Estimated by a model fitted to DFT

1. HfO2, interstitial Pd atom [0], polar orthorhombic: ML-predicted r2SCAN long-range migration barrier 1.16 eV